Estimated by a model fitted to DFT

According to ML-r2SCAN+rVV10, Ni(111) on a Mo2C(111) (ζ-Fe2N structure) substrate (remark: this method has passed no lab check, and failed one on pairs that react) has a work of separation of 3.59 J/m².
According to ML-r2SCAN+rVV10, the Re(0001)/NbP(001) interface has a work of separation of 4.78 J/m².
At the ML-r2SCAN+rVV10 level, the cubic ZnS(111)B/RbLaO2(0001) interface shows a work of separation of 0.41 J/m².
At the ML-r2SCAN+rVV10 level, the Hf5Al3N(0001)/Y2BiO2(101) interface shows a work of separation of 2.48 J/m².
At the ML-r2SCAN+rVV10 level, the ThSe2(101)/AlO2H(100) interface shows a work of separation of 0.45 J/m².
At the ML-r2SCAN+rVV10 level, the YB2(10-11)/HfH2(101) interface shows a work of separation of 2.27 J/m².
At the ML-r2SCAN+rVV10 level, Pm-3m MgAg(111) on Pm-3m CuAu3(100) shows a work of separation of 2.86 J/m².
At the ML-r2SCAN+rVV10 level, P63/mmc Ti(10-11) on R-3m CdCl2(0001) (remark: this method failed a lab check: work of separation) shows a work of separation of 1.99 J/m².
At the ML-r2SCAN+rVV10 level, the Bi3Se4(0001)/GaP(110) interface (remark: this method failed a lab check: work of separation) shows a work of separation of 0.71 J/m².
According to ML-r2SCAN+rVV10, the RbDyO2(0001)/CsS(010) interface has a work of separation of 0.23 J/m².
At the ML-r2SCAN+rVV10 level, P-3m1 NiTe2(0001) on P63/m Si3N4(0001) (remark: this method failed a lab check: work of separation) shows a work of separation of 0.96 J/m².
According to ML-r2SCAN+rVV10, Sr(111) on a LaB6(111) (calcium hexaboride structure) substrate (remark: this method has passed no lab check, and failed one on pairs that react) has a work of separation of 1.38 J/m².
At the ML-r2SCAN+rVV10 level, Pm-3m HfRu(110) on Pm-3m RbCaF3(100) (remark: this method failed a lab check: work of separation) shows a work of separation of 1.16 J/m².
According to ML-r2SCAN+rVV10, P-3m1 Sb2Te(0001) on P63mc CdSe(0001)B (remark: this method failed a lab check: work of separation) has a work of separation of 0.41 J/m².
According to ML-r2SCAN+rVV10, the Ti3B4(001)/cubic La2O3(110) interface (remark: this method failed a lab check: work of separation) has a work of separation of 1.34 J/m².
At the ML-r2SCAN+rVV10 level, the Ti5Si3(10-10)/YRh2(100) interface shows a work of separation of 3.88 J/m².
At the ML-r2SCAN+rVV10 level, the Ca(111)/CsN3(100) interface (remark: this method failed a lab check: work of separation) shows a work of separation of 0.63 J/m².
According to ML-r2SCAN+rVV10, the MoC(10-10)/SrCuAs(10-12) interface (remark: this method failed a lab check: work of separation) has a work of separation of 2.26 J/m².
At the ML-r2SCAN+rVV10 level, NiAl(110) on an AlPO4(10−12) (berlinite structure) substrate (remark: this method failed a lab check: a work of adhesion's change between two substrates) shows a work of separation of 0.73 J/m².
According to ML-r2SCAN+rVV10, the Zr9S2(001)/BaHI(001) interface (remark: this method failed a lab check: work of separation) has a work of separation of 0.59 J/m².
According to ML-r2SCAN+rVV10, Pnma SrCaGe(100) on F-43m AlSb(111)B has a work of separation of 1.39 J/m².
According to ML-r2SCAN+rVV10, Pm-3m LaMg(110) on Cmce CoGe2(201) has a work of separation of 2.6 J/m².
According to ML-r2SCAN+rVV10, P-3m1 PtTe2(0001) on Im-3m Li(110) has a work of separation of 1.49 J/m².
At the ML-r2SCAN+rVV10 level, the Fe(110)/KCl(110) interface (remark: this method failed a lab check: work of separation) shows a work of separation of 0.45 J/m².
According to ML-r2SCAN+rVV10, the Mo5Si3(110)/Mn2Au(103) interface has a work of separation of 3.21 J/m².
According to ML-r2SCAN+rVV10, the WN(10-12)/ScSe(100) interface has a work of separation of 2.47 J/m².
At the ML-r2SCAN+rVV10 level, P63/mmc Ti2AlN(0001) on P63/mmc NiAs(10-11) shows a work of separation of 4.49 J/m².
According to ML-r2SCAN+rVV10, the orthorhombic SrZrO3(001)/LaYO3(001) interface has a work of separation of 2.7 J/m².
At the ML-r2SCAN+rVV10 level, the ScGe2(021)/Sc5Si3(10-10) interface shows a work of separation of 2.71 J/m².
According to ML-r2SCAN+rVV10, the Sc5Si3(0001)/Ag2BaSnS4(100) interface (remark: this method failed a lab check: work of separation) has a work of separation of 2.3 J/m².
According to ML-r2SCAN+rVV10, the ZrB2(0001)/Sr2TiO4(110) interface (remark: this method failed a lab check: work of separation) has a work of separation of 1.83 J/m².
According to ML-r2SCAN+rVV10, Li(110) on SnO(001) (litharge structure) (remark: this method failed a lab check: a work of adhesion's change between two substrates) has a work of separation of 0.66 J/m².